Estimates, from a fitted model

For each compound: ML-estimated fundamental band gap [electron volts]; ML-estimated total thermal conductivity [W/(m K)]
Li1.28Cu0.72SnZnS4 [I-4] is 2.02, 2.7
SrGd2Fe2O7 is 2.27, 3.5
NaBiSe1.4S0.6 is 0.73, 0.65
Tl2RhP2S6 is 1.87, 0.9
Cr0.98Ga0.02CuSe2 is 0.71, 1.1
PdSe1.75S0.25 [Pbca] is 0.61, 9
TlHgAsSe3 is 1.58, 0.36
Mg2Ge0.86C0.14 is 0.69, 4.4
Zn0.2Cu0.8Fe2O4 is 1.57, 6.0
ScSbO3 is 3.60, 4.1
Na2In2GeO6 is 3.69, 4.3
Si1.75Ge0.25Te3 is 1.38, 1.5
Be2.76Cd0.24P2 is 1.49, 9
Fe0.15Co0.85Sb2O4 is 2.22, 2.4
ZrMgTeO6 is 4.16, 6.7
MgScAsO is 1.60, 4.4
Ga4AgBiTe8 is 0.68, 0.9
Ca4Ti2O7F2 is 3.67, 2.6
Rb4CdI6 is 4.11, 0.44
Li2Cd2O3 is 2.85, 3.9
Yb0.5Co0.5CeS3 is 0.73, 1.3
Sr2TbNbO6 is 3.81, 2.2
Tl2GeBi2Se6 [P-3] is 0.65, 0.37
IrPb2Se6 is 0.58, 1.4